ML-r2SCAN+rVV10 gives ordered GaAs0.875P0.125 [F-43m] a mean κ_lat at room temperature with no phonon–isotope scattering (r2SCAN phonon BTE) of 39 W m-1 K-1.
ML-r²SCAN predicts that AgZnGaS3 [C2221] has a mean κ_lat at room temperature with no phonon–isotope scattering (r2SCAN phonon BTE) of 2.40 W m-1 K-1.
ML-r²SCAN predicts that Li10Ca3N2O13 [P4/nmm] has a mean κ_lat at room temperature with no phonon–isotope scattering (r2SCAN phonon BTE) of 3.3 W m-1 K-1.
ML-r²SCAN gives Mg2In2Cu4Ge2Se11 [I-4] (at 300 K) a lattice contribution to thermal conductivity in the isotopically pure limit of 3.5 W m-1 K-1.
ML-r2SCAN+rVV10 predicts that Bi4MnS7 [C2/m] has a mean κ_lat at room temperature with no phonon–isotope scattering (r2SCAN phonon BTE) of 1.20 W m-1 K-1.
ML-r²SCAN predicts that Cu4Ba6As3O19 [P-1] (at 300 K) has a lattice contribution to thermal conductivity in the isotopically pure limit of 1.34 W m-1 K-1.
ML-r2SCAN+rVV10 predicts that In2Te4Se [P-1] (temperature: 300) has a mean κ_lat at room temperature with no phonon–isotope scattering (r2SCAN phonon BTE) of 1.63 W m-1 K-1.
ML-r2SCAN+rVV10 predicts that In8Cs2As6Se3O [P1] has a mean κ_lat at room temperature with no phonon–isotope scattering (r2SCAN phonon BTE) of 1.24 W m-1 K-1.
ML-r²SCAN gives Bi6PoO12 [R-3] a mean κ_lat at room temperature with no phonon–isotope scattering (r2SCAN phonon BTE) of 1.93 W m-1 K-1.
ML-r2SCAN+rVV10 gives Sr4GeSb4 [P-43n] a mean κ_lat at room temperature with no phonon–isotope scattering (r2SCAN phonon BTE) of 1.51 W m-1 K-1.
ML-r²SCAN gives K3GdP2O8 [P21/m] (at 300 K) a lattice contribution to thermal conductivity in the isotopically pure limit of 1.22 W m-1 K-1.
ML-r²SCAN predicts that Sc3LaO6 [C2/m] (temperature: 300) has a mean κ_lat at room temperature with no phonon–isotope scattering (r2SCAN phonon BTE) of 6.2 W m-1 K-1.